Ti2AgSi (space group P21/m) was studied in ML-DFT-r2SCAN, where its reflectance at a wavelength of 633 nm equals 51 %. Within ML-DFT-r2SCAN, Fe2Al3CeCa3 (space group P4/nmm) is found to have an absorption cross section per unit volume of a small sphere in water from 400 to 700 nm of 21 μm²/μm³.